Output of a DFT surrogate (not simulated directly)

When the Sn–Te antisite pair in Sn2TeS4 [I4/m] (charge: 0) is calculated with ML-r2SCAN+rVV10, the E_f (close antisite pair) is 1.26 eV.